compound	symmetry	system	functional	remark	result
BaSc2Zr3O10	P3m1	Sc(Ba)	ML-DFT-HSE06	further charges may be stable	ε(+/0) − Ev 4.47 eV
SrAu11Sn	C2/m	-	ML-DFT (LDA)	-	estimated VBM–CBM gap 0.00 eV